Calculated results with some random noise added

When a defect pair of a Fe substitutional on Ga and a Ga monovacancy in hexagonal gallium nitride is calculated with approximate DFT-HSE06, the pairing energy (neutral pair from neutral constituents, > 0 is attractive) is -0.12 eV. We ran approximate DFT-HSE06 on C on As's site next to C on As's site in cubic BAs (F-43m) and found that its pairing energy (C_As¹⁻ + C_As¹⁻ → (C_As-C_As)²⁻, > 0 is attractive) is -0.18 eV. We ran approximate DFT-HSE06 on a defect pair of a Ca substitutional on Zr and a Ti substitutional on Zr in monoclinic zirconia (No. 14) (remark: the host may rearrange around Ca_Zr–Ti_Zr(0); the host may rearrange around Ca_Zr(0)) and found that its pairing energy (neutral pair from neutral constituents, > 0 is attractive) is 0.68 eV. We ran approximate DFT-HSE06 on a defect pair of an Al substitutional on Si and a La substitutional on Hf in zircon-type hafnium silicate (remark: Al_Si–La_Hf can rearrange into a lower defect) and found that its pairing energy (Fermi level at the conduction band minimum, > 0 is attractive) is -0.33 eV. We ran approximate DFT-HSE06 on a defect pair of a Ta substitutional on Hf and a H interstitial in polar orthorhombic hafnium oxide (No. 29) and found that its pairing energy (Ta_Hf¹⁺ + H_i¹⁻ → (Ta_Hf-H_i)⁰, > 0 is attractive) is 0.57 eV. We ran approximate DFT-HSE06 on a defect pair of a C substitutional on Al and a Zr substitutional on Al in alpha-alumina (No. 167) (remark: C_Al–Zr_Al(-4) has rearranged away from the named sites; the host may rearrange around C_Al–Zr_Al(-4); the host may rearrange around C_Al(-3)) and found that its pairing energy (C_Al³⁻ + Zr_Al¹⁻ → (C_Al-Zr_Al)⁴⁻, > 0 is attractive) is 4.37 eV. When Ge_i migration in α-quartz silica (No. 154) (neutral) is calculated with approximate DFT-r2SCAN (remark: r2SCAN's barrier changed by +0.38 eV from the smaller supercell to the larger, so it may not be converged in the cell's size; The lowest form's or the saddle's largest moves, in the smaller cell and then in HSE06, add up to over 0.8 Å, so HSE06's value is less sure), the migration energy barrier along the [0 0 1] direction is 1.04 eV. We ran approximate DFT-r2SCAN on Mo_i migration in wurtzite aluminum nitride (No. 186) (+2 charge state, unpaired electrons: 2) and found that its ΔE_m for migration in the (0 0 1) plane is 1.56 eV. When a defect pair of a La substitutional on Zr and a Ti substitutional on Hf in ordered Hf0.5Zr0.5O2 (No. 7) (ordered mixed crystal) is calculated with approximate DFT-HSE06 (remark: the host may rearrange around La_Zr–Ti_Hf(+1)), the pairing energy (La_Zr⁰ + Ti_Hf¹⁺ → (La_Zr-Ti_Hf)¹⁺, > 0 is attractive) is 0.64 eV. When a defect pair of a Hf substitutional on Y and a native O interstitial in C-type yttrium oxide is calculated with approximate DFT-HSE06, the pairing energy (Hf_Y⁰ + O_i²⁻ → (Hf_Y-O_i)²⁻, > 0 is attractive) is 0.37 eV. We ran approximate DFT-HSE06 on a defect pair of S at a substitutional site and Si at a substitutional site in alpha-germanium and found that its pairing energy (S_Ge⁰ + Si_Ge⁰ → (S_Ge-Si_Ge)⁰, > 0 is attractive) is -0.04 eV. We ran approximate DFT-r2SCAN on Zn_i migration in hexagonal boron nitride (No. 194) (+2 charge state) and found that its ΔE_m for migration in the (0 0 1) plane is 0.46 eV. When a defect pair of B at a substitutional site and a Mn interstitial in diamond cubic silicon is calculated with approximate DFT-HSE06, the (0/1+) thermodynamic transition level below the conduction band edge is -0.18 eV. We ran approximate DFT-HSE06 on a defect pair of an As-on-Ga antisite defect and a Sn substitutional on Ga in cubic gallium arsenide and found that its pairing energy (As_Ga⁰ + Sn_Ga¹⁺ + e⁻ → (As_Ga-Sn_Ga)⁰, > 0 is attractive) is -0.11 eV. We ran approximate DFT-r2SCAN on Zn_i migration in orthorhombic yttrium fluoride (No. 62) (+2 charge state) and found that its migration energy barrier along the [0 1 0] direction is 1.5 eV. We ran approximate DFT-HSE06 on a defect pair of a Na substitutional on Ca and a Ca monovacancy in cubic calcium fluoride (remark: the host may rearrange around Na_Ca–v_Ca(0); the host may rearrange around v_Ca(0)) and found that its pairing energy (Na_Ca⁰ + V_Ca⁰ → (Na_Ca-V_Ca)⁰, > 0 is attractive) is 1.05 eV. We ran approximate DFT-HSE06 on a defect pair of a Si-on-C antisite defect and a Si-on-C antisite defect in 4H-silicon carbide and found that its pairing energy (Si_C⁰ + Si_C⁰ → (Si_C-Si_C)⁰, > 0 is attractive) is 0.19 eV. We ran approximate DFT-HSE06 on a defect pair of a Ge substitutional on La and an Y substitutional on La in hexagonal lanthanum oxide and found that its pairing energy (Fermi level in the middle of the gap, > 0 is attractive) is -0.05 eV. When O on C's site next to Sn on C's site in C (Fd-3m) is calculated with approximate DFT-HSE06, the pairing energy (O_C¹⁻ + Sn_C⁰ → (O_C-Sn_C)¹⁻, > 0 is attractive) is 4.2 eV. We ran approximate DFT-HSE06 on a defect pair of a Se monovacancy and a Zn monovacancy in zinc-blende ZnSe and found that its pairing energy (V_Se⁰ + V_Zn²⁻ → (V_Se-V_Zn)²⁻, > 0 is attractive) is 0.97 eV. We ran approximate DFT-r2SCAN on Ge_i migration in β-silicon nitride (No. 176) (neutral) and found that its migration energy barrier along the [0 0 1] direction is 0.37 eV. When a defect pair of a Mg substitutional on Zn and a Zn monovacancy in wurtzite zinc oxide (No. 186) is calculated with approximate DFT-HSE06, the (1-/0) thermodynamic transition level above the valence band edge is 0.77 eV. We ran approximate DFT-HSE06 on Sb migration by the interstitial mechanism in AlAs (F-43m) (zinc-blende, charge -1) (remark: In r2SCAN a form with the displaced host atom further from the guest, or the host further rearranged, lies up to 0.6 eV below the lowest compact form) and found that its E_mig for 3D diffusion is 0.7 eV. When N on O's site next to a vacancy of Ga in InGaZnO4 (P2/m) (an ordered alloy) is calculated with approximate DFT-HSE06 (remark: v_Ga can rearrange into a lower defect), the pairing energy (N_O⁰ + V_Ga³⁻ → (N_O-V_Ga)³⁻, > 0 is attractive) is -0.49 eV.